Surrogate-model predictions

Compound & Theory & Remark & W$_{sep}$ [J/m2] \\
\hline
Pd(110) [Fm-3m]/ZrTe$_3$(10-1) [P2$_1$/m] stack & ML-r2SCAN+rVV10 & - & 2.54 \\
Pm-3m ZrRu(100) on P4/nmm WO3(001) & ML-r2SCAN+rVV10 & this method failed a lab check: work of separation & 2.76 \\
Pm-3m TmTl(111) on P63/mmc Tc(10-10) & ML-r2SCAN+rVV10 & - & 3.32 \\
Ca$_2$Ge(100) [Pnma]/PbS(100) [Fm-3m] stack & ML-r2SCAN+rVV10 & - & 1.15 \\
BaMg$_2$P$_2$(0001) [P-3m1]/TlInS$_2$(0001) [P6$_3$/mmc] stack & ML-r2SCAN+rVV10 & - & 0.31 \\
Fm-3m Ag(100) on I-4 ZnIn2Te4(100) & ML-r2SCAN+rVV10 & this method failed a lab check: work of separation & 0.77 \\
Sr$_3$V$_2$O$_8$(01-12) [R-3m]/ZnPtF$_6$(01-12) [R-3] stack & ML-r2SCAN+rVV10 & - & 0.86 \\
Cu(111) [Fm-3m]/ScPdSb(100) [F-43m] stack & ML-r2SCAN+rVV10 & this method failed a lab check: work of separation & 1.95 \\